Learned estimates of DFT results

We ran ML-r2SCAN on NdMgFePb₇C₂ (Cm, #8) and found that its resistivity at 300 K is 62 μΩ cm.